Estimated by a model fitted to DFT

{"formula": "monoclinic HfO2", "sg": "P21/c", "case": "Mn interstitial and interstitial Cu on neighbouring sites", "xc": "estimated HSE06", "fixed-charge binding energy (q = +2) [eV]": 0.28}
{"formula": "α-quartz SiO2", "case": "complex of substitutional Be on the Si site and the Zr_Si substitutional defect at nearest-neighbour separation", "xc": "ML-estimated HSE06", "binding energy when E_F lies at the conduction band's bottom [eV]": -0.01}